These calculated values have been blurred a little, so none is exact

With approximate HSE06 hybrid DFT, we obtain for V_S-mediated O_S diffusion in bulk 2H-MoS2 (space group P63/mmc) (net charge 0) (remark: At the highest saddle the closed shell isn't the lowest electronic state; If the spin changes on the way, to 2 unpaired electrons, the barrier in r2SCAN could be as low as 2.74 eV; If the spin changes on the way, to 2 unpaired electrons, the barrier in HSE06 could be as low as 2.54 eV) a migration barrier (within the (0 0 1) plane) of 2.69 eV.

Calculations on interstitial Li diffusion in wurtzite AlN (space group P63mc) (singly positive) with approximate r2SCAN meta-GGA yield a migration barrier (along [0 0 1]) of 1.17 eV.

Calculations on interstitial Ca diffusion in cuprite Cu2O (space group Pn-3m) (doubly positive) with approximate r2SCAN meta-GGA yield a migration barrier (in all three dimensions) of 0.05 eV.

Calculations on V_W-mediated Au_W diffusion in bcc W (space group Im-3m) with approximate r2SCAN meta-GGA yield a migration barrier (in all three dimensions) of 2.05 eV.

Calculations on interstitial Cr diffusion in bulk 2H-WSe2 (space group P63/mmc) (singly positive, unpaired electrons: 5) with approximate HSE06 hybrid DFT yield a migration barrier (within the (0 0 1) plane) of 0.49 eV.

With approximate r2SCAN meta-GGA, we obtain for interstitial Mg diffusion in fluorite-type CaF2 (space group Fm-3m) (doubly positive) a migration barrier (in all three dimensions) of 2.42 eV.

Calculations on V_Ti-mediated Sn_Ti diffusion in C54 TiSi2 (space group Fddd) with approximate r2SCAN meta-GGA yield a migration barrier (along [1 0 1]) of 4.23 eV.

With approximate HSE06 hybrid DFT, we obtain for Br migration by the interstitial mechanism in BN (space group P63/mmc) (hexagonal, charge +1) a migration barrier (within the (0 0 1) plane) of 0 eV.

Calculations on interstitial Pt diffusion in zinc blende ZnSe (space group F-43m) (net charge 0) with approximate HSE06 hybrid DFT yield a migration barrier (in all three dimensions) of 0.51 eV.

With approximate HSE06 hybrid DFT, we obtain for interstitial Au diffusion in bixbyite In2O3 (space group Ia-3) (triply positive) a migration barrier (in all three dimensions) of 1.76 eV.

With approximate r2SCAN meta-GGA, we obtain for V_Ti-mediated Ge_Ti diffusion in rock salt TiC (space group Fm-3m) (remark: The search reached its limit of time before it had tried every likely hop, so a lower path is likelier than usual; The C atoms round a vacancy of Ti can bond to each other in many ways, of which a search meets only some) a migration barrier (in all three dimensions) of 4.1 eV.

With approximate r2SCAN meta-GGA, we obtain for Ti migration by the vacancy mechanism in Ni (space group Fm-3m) (fcc, on Ni's site, paired with a vacancy of Ni) a migration barrier (in all three dimensions) of 1.03 eV.